Predictions of a model fitted to DFT for real and hypothetical materials.

With ML-r2SCAN+rVV10 with HSE06 band edges, we obtain for cubic BaO(100) on a tetragonal AgGaS2(110) substrate a valence offset (film less substrate) of 0.17 eV. Calculations on rhombohedral CuInO2(11-20) on a cubic GaAs(100) substrate with ML-r2SCAN+rVV10 with HSE06 band edges yield a valence offset (film less substrate) of -0.92 eV. With ML-r2SCAN+rVV10 with HSE06 band edges, we obtain for rhombohedral BaTiF6(10-10) on a monoclinic ScTaO4(010) substrate a valence offset (film less substrate) of -2.72 eV. With ML-r2SCAN+rVV10 with HSE06 band edges, we obtain for cubic PbS(100) on a cubic BaF2(111) substrate, fit 2 a valence offset (film less substrate) of 4.98 eV. Calculations on cubic RuSi(100) on a rhombohedral double perovskite Ba2BiSbO6(11-20) substrate with ML-r2SCAN+rVV10 with HSE06 band edges yield a valence offset (film less substrate) of 1.33 eV. Calculations on F-43m YPtSb(110) on R-3m CuInO2(01-12), fit 2 with ML-r2SCAN+rVV10 with HSE06 band edges yield a valence offset (film less substrate) of 1.66 eV. With ML-r2SCAN+rVV10 with HSE06 band edges, we obtain for C2/c BiO2(100) on C2/m As2Te3(201) a valence offset (film less substrate) of -1.26 eV. Calculations on cubic KBr(100) on a tetragonal InGaP2(100) [zincblende (110)] substrate with ML-r2SCAN+rVV10 with HSE06 band edges yield a valence offset (film less substrate) of -2.22 eV. With ML-r2SCAN+rVV10 with HSE06 band edges, we obtain for I4/mmm SrO2(001) on I-42m Cu2ZnSiTe4(001) a valence offset (film less substrate) of -2.09 eV. With ML-r2SCAN+rVV10 with HSE06 band edges, we obtain for antifluorite K2Te(110) on a tetragonal SmSF(001) substrate (remark: 4f levels left out) a valence offset (film less substrate) of 0.99 eV. With ML-r2SCAN+rVV10 with HSE06 band edges, we obtain for orthorhombic CaTiO3(100) on a tetragonal La2Pd2O5(110) substrate a valence offset (film less substrate) of -1.88 eV. Calculations on F-43m AlAs(100) on P63/mmc MoS2(0001) with ML-r2SCAN+rVV10 with HSE06 band edges yield a valence offset (film less substrate) of 0.59 eV. Calculations on Fm-3m KCl(100) on Fm-3m K2SnCl6(100) with ML-r2SCAN+rVV10 with HSE06 band edges yield a valence offset (film less substrate) of -0.14 eV. Calculations on trigonal SrSb2O6(11-20) on an orthorhombic K2S3(100) substrate with ML-r2SCAN+rVV10 with HSE06 band edges yield a valence offset (film less substrate) of -3.00 eV. Calculations on Immm RbO(011) on 4H SiC(0001)A with ML-r2SCAN+rVV10 with HSE06 band edges yield a valence offset (film less substrate) of 0.80 eV. With ML-r2SCAN+rVV10 with HSE06 band edges, we obtain for F-43m GaSb(110) on P63mc ZnS(0001)A [4H polytype] a valence offset (film less substrate) of 1.87 eV. Calculations on hexagonal InN(11-20) on a cubic Y2Ti2O7(110) substrate with ML-r2SCAN+rVV10 with HSE06 band edges yield a valence offset (film less substrate) of 1.69 eV. With ML-r2SCAN+rVV10 with HSE06 band edges, we obtain for cubic ZnSe(110) on a rhombohedral RbSmO2(10-14) substrate (remark: 4f levels left out) a valence offset (film less substrate) of 0.56 eV. With ML-r2SCAN+rVV10 with HSE06 band edges, we obtain for monoclinic NdS2(100) on a matlockite-type BaHCl(001) substrate (remark: 4f levels left out) a valence offset (film less substrate) of 1.05 eV. Calculations on cubic NaCl(110) on an orthorhombic CaSc2O4(001) substrate with ML-r2SCAN+rVV10 with HSE06 band edges yield a valence offset (film less substrate) of -1.33 eV. Calculations on hexagonal InGaO3(0001) on a tetragonal SnO2(100) substrate with ML-r2SCAN+rVV10 with HSE06 band edges yield a valence offset (film less substrate) of 0.27 eV. Calculations on orthorhombic BaZnOS(110) on a rhombohedral GeTe(11-20) substrate with ML-r2SCAN+rVV10 with HSE06 band edges yield a valence offset (film less substrate) of -1.31 eV. Calculations on monoclinic MnPS3(001) on a tetragonal Bi2O2Se(112) substrate with ML-r2SCAN+rVV10 with HSE06 band edges yield a valence offset (film less substrate) of -1.55 eV. With ML-r2SCAN+rVV10 with HSE06 band edges, we obtain for cubic GaN(110) on a cubic MgS(100) substrate a valence offset (film less substrate) of -0.12 eV. With ML-r2SCAN+rVV10 with HSE06 band edges, we obtain for cubic CsF(100) on a rhombohedral Ca2AsI(10-14) substrate a valence offset (film less substrate) of -5.19 eV. Calculations on zircon GdVO4(100) on a t-HfO2(100) substrate with ML-r2SCAN+rVV10 with HSE06 band edges (remark: 4f levels left out) yield a valence offset (film less substrate) of -0.72 eV. Calculations on I41/a CaWO4(001) on Fm-3m SrO(100) with ML-r2SCAN+rVV10 with HSE06 band edges yield a valence offset (film less substrate) of -2.32 eV. Calculations on cubic NaF(100) on a 3R-CuCrO2(1-102) substrate with ML-r2SCAN+rVV10 with HSE06 band edges yield a valence offset (film less substrate) of -4.64 eV. Calculations on rhombohedral LaCuO2(01-12) on a rhombohedral Bi2Te3(0001) substrate with ML-r2SCAN+rVV10 with HSE06 band edges yield a valence offset (film less substrate) of -0.35 eV. With ML-r2SCAN+rVV10 with HSE06 band edges, we obtain for tetragonal SrTiN2(001) on a cubic SrZrO3(100) substrate a valence offset (film less substrate) of 1.42 eV. With ML-r2SCAN+rVV10 with HSE06 band edges, we obtain for zircon-type ZrSiO4(100) on a chalcopyrite CuInTe2(001) substrate a valence offset (film less substrate) of -3.76 eV. With ML-r2SCAN+rVV10 with HSE06 band edges, we obtain for rhombohedral CaSnF6(01-12) on a cubic BP(111)A substrate, fit 3 a valence offset (film less substrate) of -5.73 eV.